amorphous Cu15Ga5Sn7Se73 / ML-r2SCAN with HSE06's shift (remark: a learned potential made the glass; this method failed a lab check) / predicted Tauc gap: 1.12 eV